Estimates, from a fitted model

Columns: ML-estimated band gap [electron volts]; ML-estimated Debye temperature Θ_D [kelvin]
Bi2O2S4Sr3 | 1.5 230
Rb2CoP4H12C2S14 | 2.7 230
SnS0.34Se1.66 | 1.3 190
monoclinic Cs2GeTe3 (P2_1/c) | 1.4 110
cubic Pb0.94Hg0.06Te (Fm-3m) | 0.28 170
Cs0.98Ag0.02HSO4 | 5.0 200
AgCa2O4Sb3Zn2 | 1.0 260
Ag0.624Bi0.45Cs0.026I2 | 1.7 100